Values estimated by a neural network for materials that may not exist

Task: estimate the ML-r2SCAN meta-GGA result for Tl(OH)F (space group P212121).
Answer: hole eff. mass 2.6 m0

Q: What does ML-r2SCAN+rVV10 give for CuPN2(110) (I-42d) grown on Cs2O(10-14) (R-3m) (remark: this method failed a lab check)?
A: The W_sep is 1.2 J/m^2.

Q: What does ML-r2SCAN+rVV10 give for Zr(0001) (P63/mmc) grown on GeO2(10-10) (P3121) (remark: this method failed a lab check)?
A: The W_sep is 4.5 J/m^2.

Q: What does ML-r2SCAN+rVV10 on a learned potential's paths give for Ag hopping between interstitial positions in AgKTeS3 (space group P21/c, No. 14) (ion charge: 1, path: the easiest)?
A: The diffusion barrier is 0.3 eV.

Task: estimate the ML-r2SCAN meta-GGA result for the In–Pd exchange defect in In3Pd5 (space group Pbam, No. 55) (charge: 0).
Answer: ΔE for site exchange of a nearby atom pair 1.1 eV

Task: estimate the ML-r2SCAN meta-GGA result for the InY3 (30-31) surface (space group P63/mmc, No. 194).
Answer: surface energy σ 1.0 J/m^2

Task: estimate the ML-r2SCAN+rVV10 with HSE06 band edges result for monolayer MoSSe (Se side down) on Ir(111) (remark: this method failed a lab check).
Answer: electron Schottky barrier 1.0 eV

Task: estimate the ML-r2SCAN+rVV10 result for K4HCl2F (space group P2/m).
Answer: conduction-band effective mass 0.9 m0

Task: estimate the ML-r2SCAN+rVV10 result for AgGdSrSe2S (space group C2/c, No. 15) (at T = 300 K).
Answer: isotopically pure lattice thermal conductivity 1.3 W/(m K)

Task: estimate the ML-r2SCAN with HSE06 band edges result for the BAs(110)–LaNi3 interface (remark: this method failed a lab check).
Answer: electron Schottky barrier 1.5 eV

Task: estimate the ML-r2SCAN meta-GGA result for Sc2O3-SiO2-TiO2-Al2O3 glass (39 mol% Sc2O3, 9.9 mol% TiO2 and 2.8 mol% Al2O3, balance SiO2) (remark: a learned potential made the glass).
Answer: formation energy E_f -3.3 eV per atom

Task: estimate the ML-r2SCAN meta-GGA result for the O–Y exchange defect in Cu3YO3 (space group Pccn, No. 56) (charge: 0).
Answer: ΔE for site exchange of a nearby atom pair 6.8 eV

Q: What does ML-r2SCAN+rVV10 with HSE06 band edges give for TiAl(101) on Li3PO4(010) (lithiophosphate structure)?
A: The electron Schottky barrier is 3.5 eV.

Task: estimate the ML-HSE06 hybrid DFT result for Cr2PdMnO8 (space group Cmmm, No. 65).
Answer: predicted band gap 0.0 eV

Q: What does ML-r2SCAN with HSE06 band edges give for F on O's site in K4WO5 (space group I4/m) (remark: further charges may be stable)?
A: The ε(+1/0) − E_v is 3.7 eV.

Task: estimate the ML model of the study of adsorption in HSE06+D4 (starting from r2SCAN's structures) result for the Cd4Pt5Li (02-1) surface (space group P-1, No. 2).
Answer: adsorption energy E_ads of CO calculated using HSE06 with the D4 dispersion correction -2.1 eV

Task: estimate the ML-r2SCAN meta-GGA result for amorphous Si81Al19 oxide (remark: a learned potential made the glass).
Answer: predicted energy gap including band tails 5.0 eV

Q: What does ML-r2SCAN meta-GGA give for Ca7MgAs8Pt40 (space group R-3m)?
A: The bulk elastic modulus is 172 GPa.

Q: What does ML-r2SCAN with HSE06 band edges give for Pb on Bi's site in Ca2Bi2O2Te3 (space group C2/m) (in the growth that favours it most) (remark: further charges may be stable)?
A: The defect formation energy E^f for a mid-gap Fermi level is -0.2 eV.

Q: What does ML-r2SCAN meta-GGA give for ZnSc2Se4 (space group Fd-3m)?
A: The bulk elastic modulus is 69 GPa.

Task: estimate the ML-r2SCAN+rVV10 result for bilayer I3Se4Cl (remark: this method failed a lab check).
Answer: work of separation W_sep 0.26 J/m^2

Q: What does ML-HSE06 hybrid DFT give for amorphous Al40Mg39La21 oxide (remark: a learned potential made the glass)?
A: The predicted energy gap including band tails is 4.9 eV.

Q: What does ML-r2SCAN+rVV10 give for C18H15Br2NO2 (space group Pc, No. 7)?
A: The shear modulus G is 5 GPa.

Task: estimate the ML-r2SCAN+rVV10 with HSE06 band edges result for Pm-3m TlBr(100) on P-3m1 CaMg2Sb2(0001).
Answer: valence band offset (film relative to the substrate) -1.9 eV